Q: What does ML-r2SCAN+rVV10 give for ordered Ac4Si2AsBr0.5Cl0.5O8 (P21/m, #11)?
A: The energy of formation is -3.32 eV per atom.

Q: What does ML-r2SCAN with HSE06 band edges give for WIr3 deposited on α-Ga2O3 (0001) (remark: this method failed a lab check)?
A: The electron barrier is 1.19 eV.

Q: What does ML-r2SCAN meta-GGA give for Al3Co2ReTl3Y (P-1, #2)?
A: The bulk modulus is 69 GPa.

Q: What does ML-HSE06 with spin-orbit coupling give for In5GeSb3Te (P1)?
A: The predicted band gap is 0.17 eV.